Compound	Symmetry	Method	Plasma frequency [eV]
orthorhombic Sc2MnInPd28 intermetallic	Ima2, orthorhombic	ML-DFT (r2SCAN)	3.62
orthorhombic Ti3Ni2Al intermetallic	Pmc21, orthorhombic	ML-DFT (r2SCAN)	1.79
rhombohedral SrSc2Au4Al intermetallic	R-3m, rhombohedral	ML-DFT (r2SCAN)	3.38
tetragonal ScRhAgSn2 intermetallic	P4/nmm, tetragonal	ML-DFT (r2SCAN)	4.28
tetragonal AuPdGa2ZrHf	I-42m, tetragonal	ML-DFT (r2SCAN)	2.81
CaY2In2	P4/mbm	ML-DFT (r2SCAN)	2.68
HfTi2Co3SiB3C	R3m	ML-DFT (r2SCAN)	2.29
tetragonal Fe5Ga3 intermetallic	I4/mmm, tetragonal	ML-DFT (r2SCAN)	5.45